formula	functional	remark	electron barrier [eV]
1L arsenene on a Ru(11-20) electrode	ML-r2SCAN+rVV10 with HSE06 band edges	this method failed a lab check	1.05
monolayer HfSe2 on PtTe	ML-r2SCAN+rVV10 with HSE06 band edges	this method failed a lab check	0.26